1. Re3Bi11S3O12 (P4/mmm): ML-r2SCAN Js 0.004 T
2. La3In4FeSn2 (P-42m, #111): ML-r2SCAN Js 0.005 T
3. Cu3NiS4 (I-42m): ML-r2SCAN Js 0.053 T
4. SrCeReH6 (F-43m): ML-HSE06 Js 0.088 T